Rough figures, taken from calculations and perturbed at random

| Formula | Symmetry | System | Theory | Result |
|---|---|---|---|---|
| ferroelectric orthorhombic hafnium oxide | - | Zr_Hf-Al_Hf pair | approximate HSE06 | E_b for (Al_Hf–Zr_Hf)′ from Al_Hf′ + Zr_Hf× (isolated defects minus complex) 0.26 eV |
| 4H-silicon carbide | P6₃mc | P_C-Mg_Si pair | approximate HSE06 | E_b for (Mg_Si–P_C)•• from Mg_Si• + P_C• (isolated defects minus complex) 0.67 eV |